Machine-learning estimates, not calculations

Q: What does ML-estimated r2SCAN+rVV10 give for hexagonal Be(0001) on a cubic CoSi₂(111) substrate?
A: The work of separation is 2.8 J/m^2.

Task: estimate the ML-estimated r2SCAN+rVV10 result for P42/nmc Zn3P2(001) on Cmcm Sr3Sn2O7(100).
Answer: work of separation 1 J/m^2

Q: What does ML-estimated r2SCAN+rVV10 give for La(111) on TiSi2(001) (C49 structure) (remark: this method has passed no lab check, and failed one on pairs that react)?
A: The work of separation is 2.6 J/m^2.

Q: What does ML-estimated r2SCAN+rVV10 give for cubic Nb(111) on a cubic ZrO₂(111) substrate (remark: this method failed a lab check: work of separation)?
A: The work of separation is 1.9 J/m^2.

Q: What does ML-estimated r2SCAN+rVV10 give for Fd-3m LaPt2(111) on P6222 NbGe2(0001)?
A: The work of separation is 2.8 J/m^2.

Task: estimate the ML-estimated r2SCAN+rVV10 result for orthorhombic TiSi(110) on a cubic PbF₂(111) substrate (remark: this method failed a lab check: work of separation).
Answer: work of separation 1.1 J/m^2

Q: What does ML-estimated r2SCAN+rVV10 give for tetragonal ZrGeO₄(001) on a cubic RbBr(100) substrate?
A: The work of separation is 0.4 J/m^2.

Q: What does ML-estimated r2SCAN+rVV10 give for cubic Ni(111) on a cubic NdMg₂(100) substrate?
A: The work of separation is 3.1 J/m^2.